Estimated by a model fitted to DFT

compound  symmetry  system  functional  remark  result
HfZrO4 (HZO)  Pc  (As(O) + H(i)) complex, modeled as an ordered alloy  surrogate DFT-HSE06  shallow levels aren't counted  transition level (6+/4+) above Ev 1.65 eV
monoclinic hafnia  -  (Li(Hf) + N(i)) complex  ML-estimated DFT-HSE06  shallow levels aren't counted  acceptor level (0/−) above Ev 2.11 eV
monoclinic gallium(III) oxide  -  (N(O) + Sb(Ga)) complex  surrogate DFT-HSE06  shallow levels aren't counted  transition level (+/−) above Ev 4.04 eV
monoclinic zirconium dioxide  -  (Cl(O) + Mo(Zr)) complex  surrogate DFT-HSE06  shallow levels aren't counted  transition level (5+/3+) above Ev 0.17 eV
beta-Si3N4  P63/m  Al on Si's site next to Al on Si's site  ML-DFT-HSE06  shallow levels aren't counted  acceptor level (0/−) above Ev 0.67 eV
fluorite calcium fluoride  -  (Ba(Ca) + Be(i)) complex  ML-estimated DFT-HSE06  shallow levels aren't counted  transition level (2+/0) above Ev 6.54 eV
4H-silicon carbide  -  (Al(C) + Sc(Si)) complex  estimated DFT-HSE06  shallow levels aren't counted  acceptor level (0/−) above Ev 1.6 eV
quartz (silica)  P3_221  (I(O) + F(i)) complex  estimated DFT-HSE06  shallow levels aren't counted  acceptor level (0/−) above Ev 7.24 eV
hexagonal gallium nitride  -  (Mn(Ga) + K(i)) complex  ML-estimated DFT-HSE06  shallow levels aren't counted  double donor level (2+/+) above Ev 0.41 eV
alpha-germanium  -  (N(Ge) + O(Ge)) complex  ML-predicted DFT-HSE06  shallow levels aren't counted  acceptor level (0/−) above Ev 0.68 eV
diamond (carbon)  -  (Au(C) + N(C)) complex  ML-predicted DFT-HSE06  shallow levels aren't counted  acceptor level (0/−) above Ev 2.6 eV
bixbyite In2O3  Ia-3  Ca on In's site next to P on In's site  ML-DFT-HSE06  shallow levels aren't counted  double donor level (2+/+) above Ev 0.33 eV